{"formula": "Mg2Zn3HgTe6", "sg": "P-4m2", "xc": "ML-HSE06 hybrid DFT", "predicted band gap [eV]": 1.95}
{"formula": "LiSrPO4(11-24)", "sg": "P31c", "xc": "an ML model of the study of adsorption in HSE06 (starting from r2SCAN's structures)", "adsorption energy of F by HSE06 [eV]": 0.90}
{"formula": "PdPb6C2O15", "sg": "C2", "xc": "ML-r2SCAN meta-GGA", "electronic permittivity": 5.91}
{"formula": "amorphous 59.2TiO2–25.5ZrO2–13.3TeO2–2Ta2O5 (mol%)", "xc": "ML-r2SCAN+rVV10", "remark": "a learned potential made the glass", "Young's modulus [GPa]": 108}
{"formula": "C6H12PN3", "sg": "I-4m2", "xc": "ML-r2SCAN+rVV10", "mean electron effective mass [electron masses]": 1.72}
{"formula": "Rb2Li4AsPSe8", "sg": "P21/c", "xc": "ML-HSE06 hybrid DFT", "predicted band gap [eV]": 2.41}
{"formula": "NaNbO3", "sg": "R3c", "xc": "ML-HSE06 hybrid DFT", "electronic permittivity": 4.39}
{"formula": "ordered Mg0.5Cd0.25Zn0.25Se", "sg": "I-42m", "case": "Zn-site Al (Al(Zn))", "xc": "ML-HSE06 hybrid DFT", "remark": "further charges may be stable", "transition level above valence band (+1/0) [eV]": 2.71}
{"formula": "Y6Si2Bi(114)", "sg": "Immm", "xc": "an ML model of the study of adsorption in HSE06 (starting from r2SCAN's structures)", "adsorption energy of H by HSE06 [eV]": -1.31}
{"formula": "tetragonal ZrAl3 (101) on top of hexagonal Si3N4 (10-10)", "xc": "ML-r2SCAN+rVV10", "remark": "this method failed a lab check", "work of separation [J/m²]": 2.80}
{"formula": "Sc2MgCo5B2(212)", "sg": "P4/mbm", "xc": "ML-r2SCAN meta-GGA", "work function [eV]": 3.92}
{"formula": "amorphous 57.3SiO2–17Al2O3–25.7CaO (mol%)", "xc": "ML-r2SCAN meta-GGA", "remark": "a learned potential made the glass", "static dielectric constant": 6.83}
{"formula": "Mn2Si(P2O7)2", "sg": "C2/c", "xc": "ML-r2SCAN+U", "bulk modulus [GPa]": 64}
{"formula": "bilayer Nb3Br8", "xc": "ML-r2SCAN+rVV10", "remark": "this method failed a lab check", "work of separation [J/m²]": 0.235}
{"formula": "SiO2–Zn3Ba interface", "xc": "ML-r2SCAN meta-GGA", "remark": "a learned potential made the glass; this method failed a lab check", "effective work function [eV]": 2.96}
{"formula": "Eu9Mg2ZnPt15", "sg": "P4/mmm", "xc": "ML-r2SCAN meta-GGA", "formation energy [eV per atom]": -0.94}